1. ZnSe/In0.6875Ga0.3125As0.4375Sb0.5625 on GaSb(001): ML-HSE06 with spin–orbit coupling (remark: this method failed a lab check) valence band step from In$_{0.6875}$Ga$_{0.3125}$As$_{0.4375}$Sb$_{0.5625}$ to ZnSe -1.03 eV
2. Pb2 S2 Ta1 (space group P6$_{3}$/mmc): ML-r²SCAN formation energy per atom -0.73 eV/atom
3. Ca(111) on GaN(11−20) (wurtzite structure): ML-r2SCAN+rVV10 with HSE06 band edges φ$_{Bn}$ 1.09 eV
4. Cu1 Ti1 Y1 (space group P4/nmm), (100) surface: ML-r²SCAN surface formation energy 1.62 J/m2
5. LaMg2FeW4S4N4 (space group R3m), (11-20) surface: ML-BEEF-vdW, on RPBE's structures BEEF-vdW adsorption energy of OH -1.62 eV
6. In0.125Al0.5625Ga0.3125N/Mg0.125Cd0.125Zn0.75O on GaN(10−10): ML-HSE06 with spin–orbit coupling (remark: this method failed a lab check) valence band step from Mg$_{0.125}$Cd$_{0.125}$Zn$_{0.75}$O to In$_{0.125}$Al$_{0.5625}$Ga$_{0.3125}$N -0.26 eV
7. orthorhombic Zr$_{3}$AlN(010) on a monoclinic Ba$_{3}$As$_{14}$(010) substrate: ML-r2SCAN+rVV10 with HSE06 band edges (remark: this method failed a lab check) φ$_{Bn}$ 1.00 eV
8. O6 Rh1 Sr2 Ta1 (space group I4/m), Nd-on-Sr substitution, in the growth that favours it most: ML-r2SCAN with HSE06 band edges (remark: further charges may be stable) formation energy ΔE$_{f}$ with the Fermi level at the center of the bandgap 0.53 eV
9. Ba3Sc4O9 (space group R-3m), Zr on Sc's site: ML-DD-RSH-CAM (remark: further charges may be stable) ε(0/+) − E$_{v}$ 5.30 eV
10. Ba1 Pt1 Zn1 (space group Immm): ML-r²SCAN α$_{V}$/3 at 300 K 15.0 ppm/°C
11. O8 Ta1 Tl1 V2 (space group Pnma): ML-r²SCAN r2SCAN high-frequency relative permittivity 4.15
12. Fe2 Rb3 S4 (space group Pnma), at 300 K: ML-r2SCAN+rVV10 isotopically pure κ$_{ph}$ 0.85 W/m-K
13. CaCd2S3 (space group P-31c), (0001) surface, from the bulk band edges: ML-HSE06 ionization potential 6.54 eV
14. Mg1 S6 V2 (space group R-3m), (10-12) surface: ML-r²SCAN vacuum work function 5.97 eV
15. CaAu6Sb2 (space group P4/mmm): ML-r²SCAN plasma frequency 4.91 eV
16. SnS2 (space group P42/nmc), S on Sn's site: ML-DD-RSH-CAM (remark: further charges may be stable) acceptor ionization energy (-/0) 1.59 eV